1. Tc3Ir on amorphous HfO2 with 2 O/nm² between them: ML-r2SCAN (remark: a learned potential made the glass; this method failed a lab check) effective work function of the metal on the dielectric 4.45 eV
2. interface between crystalline RuTa and a-Al₂O₃, with 4.5 O/nm² at the interface: ML-r2SCAN (remark: a learned potential made the glass; this method failed a lab check) effective work function of the metal on the dielectric 4.54 eV
3. interface between crystalline Nb₃ZrC₄ and a-Al₂O₃: ML-r2SCAN (remark: a learned potential made the glass; this method failed a lab check) effective work function of the metal on the dielectric 3.99 eV
4. interface between CoPd and a-ZrO₂: ML-r2SCAN (remark: a learned potential made the glass; this method failed a lab check) effective work function of the metal on the dielectric 4.68 eV
5. interface between CaNb and a-SiO₂: ML-r2SCAN (remark: a learned potential made the glass; this method failed a lab check) effective work function of the metal on the dielectric 2.98 eV
6. crystalline Hf3Ta on amorphous Al2O3: ML-r2SCAN (remark: a learned potential made the glass; this method failed a lab check) effective work function of the metal on the dielectric 3.67 eV
7. interface between NiHf and a-ZrO₂: ML-r2SCAN (remark: a learned potential made the glass; this method failed a lab check) effective work function of the metal on the dielectric 3.74 eV
8. interface between Fe₃Ru and a-HfO₂: ML-r2SCAN (remark: a learned potential made the glass; this method failed a lab check) effective work function of the metal on the dielectric 4.27 eV
9. interface between largely disordered AlLu and a-Al₂O₃, with 7 O/nm² at the interface: ML-r2SCAN (remark: a learned potential made the glass; this method failed a lab check) effective work function of the metal on the dielectric 3.12 eV
10. interface between Ta₃W and a-Al₂O₃: ML-r2SCAN (remark: a learned potential made the glass; this method failed a lab check) effective work function of the metal on the dielectric 3.89 eV
11. interface between AuBe and a-ZrO₂: ML-r2SCAN (remark: a learned potential made the glass; this method failed a lab check) effective work function of the metal on the dielectric 3.91 eV
12. interface between crystalline HfNiC₂ and a-HfO₂, with 7 O/nm² at the interface: ML-r2SCAN (remark: a learned potential made the glass; this method failed a lab check) effective work function of the metal on the dielectric 4.11 eV
13. interface between crystalline YTiN₂ and a-HfO₂, with 4.5 O/nm² at the interface: ML-r2SCAN (remark: a learned potential made the glass; this method failed a lab check) effective work function of the metal on the dielectric 4.17 eV
14. interface between Lu₃Zn and a-HfO₂: ML-r2SCAN (remark: a learned potential made the glass; this method failed a lab check) effective work function of the metal on the dielectric 3.31 eV
15. interface between crystalline Sn₃NbN₄ and a-HfO₂, with 2 O/nm² at the interface: ML-r2SCAN (remark: a learned potential made the glass; this method failed a lab check) effective work function of the metal on the dielectric 4.29 eV
16. interface between crystalline PtWC₂ and a-HfO₂: ML-r2SCAN (remark: a learned potential made the glass; this method failed a lab check) effective work function of the metal on the dielectric 4.48 eV
17. interface between Nb₃Y and a-HfO₂: ML-r2SCAN (remark: a learned potential made the glass; this method failed a lab check) effective work function of the metal on the dielectric 3.37 eV
18. crystalline Zr3Ta on amorphous ZrO2 with 4.5 O/nm² between them: ML-r2SCAN (remark: a learned potential made the glass; this method failed a lab check) effective work function of the metal on the dielectric 3.58 eV
19. Pt3La on amorphous Al2O3 with 2 O/nm² between them: ML-r2SCAN (remark: a learned potential made the glass; this method failed a lab check) effective work function of the metal on the dielectric 4.49 eV
20. interface between W₃Tc and a-SiO₂: ML-r2SCAN (remark: a learned potential made the glass; this method failed a lab check) effective work function of the metal on the dielectric 4.17 eV
21. interface between crystalline V₃TiN₄ and a-HfO₂, with 4.5 O/nm² at the interface: ML-r2SCAN (remark: a learned potential made the glass; this method failed a lab check) effective work function of the metal on the dielectric 5.34 eV
22. crystalline Mo3Cu on amorphous ZrO2: ML-r2SCAN (remark: a learned potential made the glass; this method failed a lab check) effective work function of the metal on the dielectric 3.96 eV
23. interface between Ta₃Co and a-HfSiO₄, with 4.5 O/nm² at the interface: ML-r2SCAN (remark: a learned potential made the glass; this method failed a lab check) effective work function of the metal on the dielectric 4.36 eV
24. interface between Pt₃Pd and a-HfSiO₄, with 2 O/nm² at the interface: ML-r2SCAN (remark: a learned potential made the glass; this method failed a lab check) effective work function of the metal on the dielectric 5.88 eV